Values estimated by a neural network for possibly hypothetical materials (not calculations).

LiRbTe (space group P-6m2) / ML-r²SCAN+rVV10 / predicted band gap: 2.47 eV